Calculated results with some random noise added

{"compound": "4H-SiC", "space_group": "P63mc", "system": "O at an interstitial site immediately neighbouring Ga on the Si sublattice", "method": "approximate HSE06", "thermodynamic charge transition level (-1/-3) from the valence band [eV]": 2.65}
{"compound": "alpha-Al2O3", "space_group": "R-3c", "system": "complex of a C atom occupying an Al site and substitutional Y on the Al sublattice", "method": "approximate HSE06", "remark": "C_Al–Y_Al(-3) can rearrange into a lower defect; C_Al–Y_Al(-3) is lower with its parts further apart; C_Al–Y_Al(-3) has rearranged away from the named sites", "transition level above valence band (-1/-3) [eV]": 5.94}
{"compound": "HfO2", "space_group": "Pca21", "system": "interstitial Ni in charge state 0, polar orthorhombic", "method": "approximate HSE06", "migration energy (along [0 0 1]) [eV]": 0.67}
{"compound": "α-quartz SiO2", "system": "single O vacancy immediately neighbouring Ge on the Si sublattice", "method": "approximate HSE06", "remark": "the host may rearrange around Ge_Si–v_O(-2)", "binding energy with the Fermi level at the conduction band's bottom [eV]": 2.29}